# Properties predicted by machine learning for materials that may not exist

When CsAlH₄ in Pnma is calculated with ML-r²SCAN, the electron effective mass m_n* (density of states) is 1.79 m_0.
We ran ML-r2SCAN+U on PdFeF6 in R-3 and found that its electron effective mass m_n* (density of states) is 3.7 m_0.
We ran ML-r2SCAN+rVV10 on Ba₃In₂As₄ in C2/c and found that its electron effective mass m_n* (density of states) is 0.67 m_0.
When NaAuI₂Cl₂ in C2/c is calculated with ML-r2SCAN+rVV10, the electron effective mass m_n* (density of states) is 3.1 m_0.
We ran ML-r²SCAN on Y₂(SO₄)₃ in R3̄c and found that its electron effective mass m_n* (density of states) is 6.6 m_0.
When Ba5Ca10SiGe2Sb6 in P-1 is calculated with ML-r2SCAN+rVV10, the electron effective mass m_n* (density of states) is 1.01 m_0.
We ran ML-r2SCAN+rVV10 on KLi₂CdSbS in Pnma and found that its electron effective mass m_n* (density of states) is 0.41 m_0.
We ran ML-r2SCAN+rVV10 on B₁₂H₂₃NO₆ in P1 and found that its electron effective mass m_n* (density of states) is 3.7 m_0.
When Rb₂TlCrBr₆ in Fm3̄m is calculated with ML-r2SCAN+U+rVV10, the electron effective mass m_n* (density of states) is 4.7 m_0.
When ThMgSbN in P4/nmm is calculated with ML-r²SCAN, the electron effective mass m_n* (density of states) is 0.57 m_0.
When Ba₂Ag₃Mo₂I₃O₁₄ in R3̄m is calculated with ML-r²SCAN, the electron effective mass m_n* (density of states) is 5.0 m_0.
When Al₇Ga₃Bi₃AuS₂₀ in Pca2₁ is calculated with ML-r2SCAN+rVV10, the electron effective mass m_n* (density of states) is 2.23 m_0.
When Cs₃Sb₂(NO₃)₃Cl₆ in C2/c is calculated with ML-r²SCAN, the electron effective mass m_n* (density of states) is 8.1 m_0.
When Ag₅SbSe₂S₂ in P3̄c1 is calculated with ML-r²SCAN, the electron effective mass m_n* (density of states) is 0.40 m_0.
When TaBrF₈ in Pcca is calculated with ML-r2SCAN+rVV10, the electron effective mass m_n* (density of states) is 8.9 m_0.
When In₂O₅ in Cc is calculated with ML-r2SCAN+rVV10, the electron effective mass m_n* (density of states) is 0.99 m_0.
We ran ML-r²SCAN on Cs₂B₄O₇ in P1̄ and found that its electron effective mass m_n* (density of states) is 0.55 m_0.
We ran ML-r²SCAN on Sr₃Cu₂Ca₂O₅Se₂ in P2₁ and found that its electron effective mass m_n* (density of states) is 4.2 m_0.
When Fr₂KZrOF₅ in I4mm is calculated with ML-r²SCAN, the electron effective mass m_n* (density of states) is 0.46 m_0.
We ran ML-r2SCAN+rVV10 on Tl₃As₂LaS₆ in P4̄2m and found that its electron effective mass m_n* (density of states) is 1.31 m_0.
When RbNpAlTe3I in Cm is calculated with ML-r2SCAN+rVV10, the electron effective mass m_n* (density of states) is 2.59 m_0.
When Na₃AlAs₂ in Ibam is calculated with ML-r²SCAN, the electron effective mass m_n* (density of states) is 0.181 m_0.
When BaCa2Se3 in P-3m1 is calculated with ML-r2SCAN+rVV10, the electron effective mass m_n* (density of states) is 1.01 m_0.
We ran ML-r²SCAN on BaGa2B2O7 in Cmcm and found that its electron effective mass m_n* (density of states) is 0.47 m_0.